Estimated by a model fitted to DFT

HfZrO4 [Pc], La_Zr-Na_Zr complex, an ordered alloy by surrogate HSE06 (remark: shallow levels aren't counted) => transition level above valence band (0/-1) 0.96 eV